Q: What does ML-r2SCAN+rVV10 give for amorphous Sr64Hf36 oxide (remark: a learned potential made the glass)?
A: The density is 6.07 g/cm³.